# Output of a DFT surrogate for known or invented materials (not first-principles results)

1. Cr₂GaNa₃S₆ (C2/m, no. 12), interstitial gallium diffusion, ion charge: 1, path: the easiest: ML-r2SCAN on a learned potential's paths migration barrier 0.8 eV
2. Ge₆O₂SeTe₃ (C2, no. 5), tellurium vacancy (Vac_Te) diffusion, ion charge: 3, path: the easiest: ML-HSE06 on a learned potential's paths migration barrier 0.8 eV
3. CuSrW2O8 (C2/m), Cu migration by the interstitial mechanism, charge: 1, path: the easiest: ML-HSE06 on a learned potential's paths migration barrier 0.8 eV
4. S₄VY (I4₁/a, no. 88), yttrium vacancy (Va_Y) diffusion, ion charge: 3, path: the easiest: ML-HSE06 on a learned potential's paths migration barrier 1.7 eV
5. IrNb₆Sb (Pm3̄, no. 200), antimony vacancy (Vac_Sb) diffusion, path: the easiest: ML-r2SCAN on a learned potential's paths migration barrier 2.1 eV
6. bixbyite ytterbium(III) oxide, oxygen vacancy (Vac_O) diffusion, ion charge: -2, path: the easiest: ML-HSE06 on a learned potential's paths migration barrier 0.9 eV
7. dibarium stannate (Ba₂SnO₄) (I4/mmm, no. 139), barium vacancy (Vac_Ba) diffusion, ion charge: 2, path: the easiest: ML-HSE06 on a learned potential's paths migration barrier 1.7 eV
8. Mg₂N (R3̄m, no. 166), interstitial magnesium diffusion, path: the easiest: ML-r2SCAN+rVV10 on a learned potential's paths migration barrier 0.6 eV
9. HfZrPo2Te5 (I4), Te migration by the vacancy mechanism, path: the easiest: ML-r2SCAN+rVV10 on a learned potential's paths migration barrier 1.4 eV
10. AgRu₇Si₁₆ (Fm3̄m, no. 225), interstitial silicon diffusion, path: the easiest: ML-r2SCAN on a learned potential's paths migration barrier 1.2 eV
11. Tl3TaSe4 (I-43m), Se migration by the interstitial mechanism, path: the easiest: ML-HSE06 on a learned potential's paths migration barrier 0.4 eV
12. magnesium selenide (MgSe) (F4̄3m, no. 216), interstitial magnesium diffusion, ion charge: 2, path: the easiest: ML-HSE06 on a learned potential's paths migration barrier 0.9 eV
13. SrTiSi3O9 (P-6c2), Sr migration by the vacancy mechanism, charge: 2, path: the easiest: ML-HSE06 on a learned potential's paths migration barrier 2.0 eV
14. CuO₅RhSr₂ (Cmc2₁, no. 36), rhodium vacancy (Vac_Rh) diffusion, ion charge: 2, path: the easiest: ML-HSE06 on a learned potential's paths migration barrier 1.9 eV
15. In4Ga6Se3S11 (R-3c), S migration by the vacancy mechanism, charge: -2, path: the easiest: ML-HSE06 on a learned potential's paths migration barrier 1.3 eV
16. In₃N₅W (P2₁, no. 4), interstitial indium diffusion, ion charge: 3, path: the easiest: ML-r2SCAN on a learned potential's paths migration barrier 0.6 eV
17. Ag2CdSiTe4 (I-42m), Ag migration by the interstitial mechanism, charge: 1, path: the easiest: ML-HSE06 on a learned potential's paths migration barrier 0.2 eV
18. In₂NiSr₆ (P4₂/mnm, no. 136), strontium vacancy (Vac_Sr) diffusion, path: the easiest: ML-r2SCAN on a learned potential's paths migration barrier 0.4 eV
19. CdTe₂Zn (R3m, no. 160), interstitial zinc diffusion, ion charge: 2, path: the easiest: ML-HSE06 on a learned potential's paths migration barrier 0.7 eV
20. CoFe₃Te₄ (P2/m, no. 10), tellurium vacancy (Vac_Te) diffusion, path: the easiest: ML-r2SCAN+rVV10 on a learned potential's paths migration barrier 1.1 eV
21. SmMgIn (P-62m), In migration by the interstitial mechanism, path: the easiest: ML-r2SCAN on a learned potential's paths migration barrier 0.6 eV
22. O₇Sc₃Ta (Cmcm, no. 63), scandium vacancy (Vac_Sc) diffusion, ion charge: 3, path: the easiest: ML-r2SCAN on a learned potential's paths migration barrier 2.0 eV
23. SrAl2O(BO3)2 (R-3c), Sr migration by the interstitial mechanism, charge: 2, path: the easiest: ML-HSE06 on a learned potential's paths migration barrier 1.2 eV
24. Ba4IrO6 (R-3c), Ba migration by the vacancy mechanism, charge: 2, path: the easiest: ML-HSE06 on a learned potential's paths migration barrier 1.2 eV